compound; functional; remark; tensile modulus [GPa]
amorphous Si61Ta31La8 oxide; ML-r2SCAN+rVV10; a learned potential made the glass; 67